Rough figures, taken from calculations and perturbed at random.

We report the approximate r²SCAN energy relative to the main interface site (in place of Ga, in the interior of GaAs) for substitutional Fe on the Al or Ga site at the Al$_{0.5}$Ga$_{0.5}$As/GaAs(001) heterointerface (2D concentration of 1.56×10¹⁴ atoms per cm²) as 0.02 eV.
The migration barrier (in all three dimensions) that approximate r²SCAN assigns to diffusion of interstitial Hf in zinc-blende GaP (F$\bar{4}$3m, neutral charge state, unpaired electrons: 2) is 1.2 eV.
In the approximate r2SCAN+rVV10 with HSE06 band edges description of PtSeS on WSeS (remark: this method failed a lab check: barrier for holes), the hole barrier from the lower sheet into the upper is 1.12 eV.
Our approximate r²SCAN estimate of the segregation energy (from the interior of Ge) for an interstitial fluorine impurity at the film-substrate interface of GaAs on Ge(001) (2D concentration of 1.55×10¹⁴ atoms per cm²) is about -0.47 eV.
Approximate r²SCAN predicts the activation energy of diffusion for the vanadium–vacancy pair moving on the Ir sublattice in fcc Ir (Fm$\bar{3}$m) to be about 3.86 eV.
Note on diffusion of interstitial S in zircon-type O$_4$SiZr (I4$_1$/amd, 2- charge state) (remark: In r2SCAN a form with the displaced host atom further from the guest, or the host further rearranged, lies up to 0.7 eV below the lowest compact form): migration barrier (along [0 0 1]) with approximate HSE06 is about 0.1 eV.
Estimated transition level above valence band (-1/-2) for an In atom occupying a Hf lattice site neighboring a missing O atom in monoclinic HfO$_2$ (approximate r²SCAN): about 4.8 eV.
The conduction offset (film less substrate) obtained with approximate r2SCAN+rVV10 with HSE06 band edges for a F$\bar{4}$3m VFeSb(110)/Cm AlGa$_3$N$_4$(010) [wurtzite (11-20)] stack is about -0.31 eV.
Next is C2/m CuAl(11$\bar{2}$) on top of Fd$\bar{3}$m LaNi$_2$(110), where approximate r2SCAN+rVV10 puts the work of separation at about 3.36 J/m².
For a Σ27(115) cobalt grain boundary with silicon replacing the host atom at the crowded site, approximate r2SCAN (VASP, cutoff ev: 450, mesh ang: 32) gives the segregation energy per defect as about -0.01 eV.
Approximate r²SCAN predicts the shift of the band offsets (Si less Si0.75Ge0.25) for carbon occupying germanium or silicon sites at the interface of silicon grown on (001)-oriented Si$_{0.75}$Ge$_{0.25}$ (2D concentration of 0.41×10¹⁴ atoms per cm²) (remark: the alloy is an ordered stand-in) to be about 0.0 eV.
The approximate r2SCAN+rVV10 with HSE06 band edges prediction for the conduction offset (film less substrate) of P4mm BaTiO3(100) on P4/nmm BaHBr(001) is -1.87 eV.
Approximate r2SCAN+rVV10 with HSE06 band edges | F-43m ZnTe(110) on R-3m RbPrSe2(10-14) (remark: 4f levels left out) | conduction offset (film less substrate) | about 0.40 eV
The conduction offset (film less substrate) obtained with approximate r2SCAN+rVV10 with HSE06 band edges for C2/c Nb2O5(100) on Pna21 BeSiN2(100) is -3.6 eV.
